crystal; space group; system; functional; remark; result
Ag2ZnGeS4; I-4; Cl on S's site, in the growth that favours it most; ML-r²SCAN with HSE06 band edges; further charges may be stable; midgap formation energy 0.87 eV
Fr2Se2; Pbam; H_i defect; an ML model of the study of a defect (r²SCAN+rVV10, against HSE06's band edges); further charges may be stable; formation energy of the defect with the Fermi level at mid-gap, under growth conditions that favour it 0.67 eV
KPO3; P21/c; N on O's site, in the growth that favours it most; ML-r²SCAN with HSE06 band edges; further charges may be stable; midgap formation energy 1.16 eV
scheelite-type SrZnF4; -; Y_Sr defect, in the growth regime where the defect forms most readily; ML-r²SCAN with HSE06 band edges; further charges may be stable; midgap formation energy -1.09 eV
gamma-Mg2GeO4; -; Ni_Mg defect, in the growth regime where the defect forms most readily; ML-r²SCAN with HSE06 band edges; further charges may be stable; midgap formation energy 0.00 eV
BaInGaF6; P3m1; Zn_Ga defect, in the growth regime where the defect forms most readily; ML-r²SCAN with HSE06 band edges; further charges may be stable; midgap formation energy -0.18 eV
half-Heusler DyPdBi; -; C_Bi defect, in the growth regime where the defect forms most readily; ML-r²SCAN with HSE06 band edges; further charges may be stable; midgap formation energy 4.36 eV
GaB3N4; Cm; Fe_N defect, in the growth regime where the defect forms most readily; ML-r²SCAN with HSE06 band edges; further charges may be stable; midgap formation energy 5.87 eV
CsTa3O6(SeO3)2; P-3m1; Ti_Ta defect, in the growth regime where the defect forms most readily; ML-r²SCAN with HSE06 band edges; further charges may be stable; midgap formation energy 0.40 eV
CdGeP2; I-42d; Si on P's site, in the growth that favours it most; ML-r²SCAN with HSE06 band edges; further charges may be stable; midgap formation energy 1.28 eV
orthorhombic BiTaO4; -; Pt_i defect; an ML model of the study of a defect (r²SCAN, against HSE06's band edges); further charges may be stable; formation energy of the defect with the Fermi level at mid-gap, under growth conditions that favour it 2.43 eV
ordered Ga0.5Al0.5As; Pca21; Al_Ga defect, in the growth regime where the defect forms most readily; ML-r²SCAN+rVV10 with HSE06 band edges; further charges may be stable; midgap formation energy -0.03 eV
SrBe2N2; I4/mcm; S_N defect, in the growth regime where the defect forms most readily; ML-r²SCAN with HSE06 band edges; further charges may be stable; midgap formation energy 2.37 eV
tetragonal In2S3; -; v_In defect, in the growth regime where the defect forms most readily; ML-r²SCAN with HSE06 band edges; further charges may be stable; midgap formation energy 1.75 eV
ordered GeTe0.5Se0.5; P21/m; H_i defect, in the growth regime where the defect forms most readily; ML-r²SCAN+rVV10 with HSE06 band edges; further charges may be stable; midgap formation energy 1.46 eV
Cs2Rb3Sb5O5; C2/m; Zn_Sb defect, in the growth regime where the defect forms most readily; ML-r²SCAN with HSE06 band edges; further charges may be stable; midgap formation energy 1.59 eV
Al2CS; P-4m2; P_S defect, in the growth regime where the defect forms most readily; ML-r²SCAN with HSE06 band edges; further charges may be stable; midgap formation energy 1.49 eV
SrCdSe2; I-42d; La_Sr defect; an ML model of the study of a defect (r²SCAN+rVV10, against HSE06's band edges, with one trapped carrier's self-interaction removed); further charges may be stable; formation energy of the defect with the Fermi level at mid-gap, under growth conditions that favour it 0.01 eV
Sn5W8O22; P63/m; F_O defect, in the growth regime where the defect forms most readily; ML-r²SCAN with HSE06 band edges; further charges may be stable; midgap formation energy -0.02 eV
Cu2InAlTe4; I-4; interstitial H, in the growth that favours it most; ML-r²SCAN+rVV10 with HSE06 band edges; further charges may be stable; midgap formation energy 1.72 eV
La3NiAlO7; P63; interstitial B; an ML model of the study of a defect (r²SCAN, against HSE06's band edges); further charges may be stable; formation energy of the defect with the Fermi level at mid-gap, under growth conditions that favour it 2.96 eV
P; Cmce; C on P's site, in the growth that favours it most; ML-r²SCAN+rVV10 with HSE06 band edges; further charges may be stable; midgap formation energy 1.71 eV
double perovskite La2MgGeO6; -; Cd_La defect, in the growth regime where the defect forms most readily; ML-r²SCAN with HSE06 band edges; further charges may be stable; midgap formation energy 0.02 eV
Cu2HgSiTe2S2; C2; Fe_Cu defect, in the growth regime where the defect forms most readily; ML-r²SCAN with HSE06 band edges; further charges may be stable; midgap formation energy 0.65 eV
InAl7As8; F-43m; In vacancy, in the growth that favours it most; ML-r²SCAN with HSE06 band edges; further charges may be stable; midgap formation energy 2.72 eV
SrLaAgTeSe2; Cmcm; v_Te defect, in the growth regime where the defect forms most readily; ML-r²SCAN+rVV10 with HSE06 band edges; further charges may be stable; midgap formation energy 2.75 eV
CdSe; P63mc; interstitial Se, in the growth that favours it most; ML-r²SCAN+rVV10 with HSE06 band edges; further charges may be stable; midgap formation energy 1.43 eV
Ba4ScTaO8; Cmmm; Sc_Ta defect, in the growth regime where the defect forms most readily; ML-r²SCAN with HSE06 band edges; further charges may be stable; midgap formation energy -0.80 eV
V2O5; Pnma; Mn_V defect; an ML model of the study of a defect (r²SCAN+rVV10, against HSE06's band edges); further charges may be stable; formation energy of the defect with the Fermi level at mid-gap, under growth conditions that favour it 1.65 eV
Ge2ON2; Cmc21; H_i defect, in the growth regime where the defect forms most readily; ML-r²SCAN with HSE06 band edges; further charges may be stable; midgap formation energy 0.52 eV
ordered Sn0.5Ge0.5Te; Pm; Sb_Te defect; an ML model of the study of a defect (r²SCAN+rVV10, against HSE06's band edges); further charges may be stable; formation energy of the defect with the Fermi level at mid-gap, under growth conditions that favour it 0.19 eV
BaGe2O5; Cmce; F on O's site, in the growth that favours it most; ML-r²SCAN with HSE06 band edges; further charges may be stable; midgap formation energy -0.43 eV